crystal, symmetry, case, theory, adsorption energy of H by HSE06 [eV]
AgAuS2, C2/m, (001) surface, an ML model of the study of adsorption in HSE06 (starting from r2SCAN's structures), 0.40